# Neural-network predictions for materials that may not exist (not first-principles results)

When the LaAl0.75Sc0.25O3/LaSc0.75Y0.25O3 heterojunction, strained to SrTiO3 (001) is calculated with an ML model of a dielectric-dependent hybrid + SOC (remark: this method failed a lab check), the hole barrier from the first layer into the second is -0.09 eV.
When the SrSnO3/K0.5Ag0.5Ta0.75Sb0.25O3 heterojunction, strained to SrHf0.75Ti0.25O3 (001) is calculated with an ML model of a dielectric-dependent hybrid + SOC (remark: this method failed a lab check), the hole barrier from the first layer into the second is -0.59 eV.
When the La0.5Y0.5Ga0.25Sc0.75O3/Ba0.5Sr0.5TiO3 heterojunction, strained to SrTiO3 (001) is calculated with an ML model of a dielectric-dependent hybrid + SOC (remark: this method failed a lab check), the hole barrier from the first layer into the second is -0.32 eV.
When the LaInO3/Ba0.5Pb0.5ZrO3 heterojunction, strained to Ba0.5Pb0.5Zr0.25Sn0.75O3 (001) is calculated with an ML model of a dielectric-dependent hybrid + SOC (remark: this method failed a lab check), the hole barrier from the first layer into the second is -0.39 eV.
We ran an ML model of a dielectric-dependent hybrid + SOC on KNbO3/BaHf0.75Sn0.25O3 on Sr0.5Pb0.5TiO3(001) (remark: this method failed a lab check) and found that its hole barrier from the first layer into the second is 0.27 eV.
When the La0.5Y0.5InO3/Sr0.5Pb0.5Hf0.75Ge0.25O3 heterojunction, strained to PbHfO3 (001) is calculated with an ML model of a dielectric-dependent hybrid + SOC (remark: this method failed a lab check), the hole barrier from the first layer into the second is -0.51 eV.
We ran an ML model of a dielectric-dependent hybrid + SOC on BaHf0.5Ti0.5O3/BaSnO3 on LaScO3(001) (remark: this method failed a lab check) and found that its hole barrier from the first layer into the second is 0.45 eV.
When the YScO3/LaSc0.25Y0.75O3 heterojunction, strained to SrTiO3 (001) is calculated with an ML model of a dielectric-dependent hybrid + SOC (remark: this method failed a lab check), the hole barrier from the first layer into the second is -0.03 eV.
We ran an ML model of a dielectric-dependent hybrid + SOC on the NaTaO3/La0.5Bi0.5AlO3 heterojunction, strained to LaAl0.25In0.75O3 (001) (remark: this method failed a lab check) and found that its hole barrier from the first layer into the second is -0.18 eV.
When La0.5Bi0.5LuO3/Ba0.5Ca0.5SnO3 on KNbO3(001) is calculated with an ML model of a dielectric-dependent hybrid + SOC (remark: this method failed a lab check), the hole barrier from the first layer into the second is 1.93 eV.
When the β-Al0.75In0.25GaO3/β-Al0.75In0.5Ga0.75O3 heterojunction, strained to β-Ga2O3 (001) is calculated with an ML model of a dielectric-dependent hybrid + SOC (remark: this method failed a lab check), the hole barrier from the first layer into the second is -0.15 eV.
We ran an ML model of a dielectric-dependent hybrid + SOC on Ba0.5Pb0.5TiO3/NaNbO3 on BaZr0.75Ti0.25O3(001) (remark: this method failed a lab check) and found that its hole barrier from the first layer into the second is 0.41 eV.